Machine-learning estimates, not calculations

* tetragonal ZrO2, +3 state of As on the O site paired with a O vacancy: surrogate HSE06 hopping barrier for long-range diffusion 2.04 eV